Compound  Space group  System  Functional  Remark  Result
FeRh5  No. 65  -  ML-GGA-PBEsol  -  electron-phonon resistivity at 300 K 19.4 μΩ·cm
CdIn4MgS8  No. 4  -  ML-r²SCAN+rVV10  -  formation energy from the elements -0.89 eV/atom
Bi2Na3S6Sc  No. 148  -  ML-r²SCAN+rVV10  -  average lattice thermal conductivity κL at 300 K without isotope scattering (Boltzmann transport equation, r2SCAN) 1.60 W/(m K)
GeIrNa2O6  No. 14  -  ML-r²SCAN  -  hole eff. mass 2.82 m₀
O7Zr3  No. 71  -  ML-r²SCAN  -  ion-clamped dielectric constant (r²SCAN) 4.64
Mn2TiSnO6  R3  -  ML-r²SCAN+rVV10  -  shear modulus 75 GPa
SrFeSi2O6  C2221  -  ML-HSE  -  ε_inf 2.86
non-crystalline Si0.56La0.31Al0.13O1.78  -  -  an ML model of a learned potential  -  density 3.70 g/cm3
Cu2Rb2Te4V(1 1 1)  No. 21  -  an ML model of the study of adsorption in HSE06+D4 (starting from r²SCAN+rVV10's structures)  -  energy of adsorption of hydrogen from D4-corrected HSE06 -0.13 eV
IrS2  No. 62  C on the S site  ML-DD-RSH-CAM  further charges may be stable  E(0/-1) - E_VBM 0.33 eV
Ta2GaTe2S4  P3m1  -  ML-r²SCAN+rVV10  -  formation energy from the elements -0.80 eV/atom
AgGaTe3Zn(0 2 1)  No. 20  -  ML-r²SCAN  -  ionization energy 5.34 eV
Cd3Sn on an a-HfO2 substrate  -  -  ML-r²SCAN  a learned potential made the glass; this method failed a lab check  effective gate work function φm,eff 3.99 eV
AlBBeO4  No. 7  -  ML-r²SCAN  -  ε_inf 2.84
Cu8Ge15O40W  No. 1  -  ML-r²SCAN  -  B0 81 GPa
Au3BNb5  No. 193  -  ML-r²SCAN  -  electron-phonon resistivity at 300 K 95 μΩ·cm
GaSb0.8125As0.1875/Zn0.75Mg0.25Se0.3125Te0.6875 heterojunction on a (001) InP substrate  -  -  ML-HSE06+SOC  this method failed a lab check  CBO (second layer − the first layer) 0.31 eV
SiGe (001)–TaRu interface  -  -  ML-r²SCAN with HSE06 band edges  this method failed a lab check  n-SBH 0.72 eV
trigonal ErK3O8V2  -  -  ML-r²SCAN  -  ε(0) 13.0
Ir  No. 225  isolated Sb solute atom  ML-r²SCAN  -  impurity solution energy relative to its pure element 1.31 eV
In(NO3)3  Cc  B on O's site  ML-r²SCAN with HSE06 band edges  further charges may be stable  E(0/-1) - E_VBM 3.59 eV
crystalline W3Ta on an a-Al2O3 substrate, with 2 interfacial O atoms per nm²  -  -  ML-r²SCAN  a learned potential made the glass  work of separation W_sep without relaxation 2.31 J/m^2
amorphous Zn75Ga15Sn7In3 oxide  -  -  ML-r²SCAN+rVV10  a learned potential made the glass  density 5.67 g/cm3
SrSn0.75Ti0.25O3/Sr0.5Ca0.5Zr0.5Hf0.5O3 on Sr0.5Ca0.5HfO3(001)  -  -  an ML model of a dielectric-dependent hybrid+SOC  this method failed a lab check  VBO (first layer − the second layer) 0.12 eV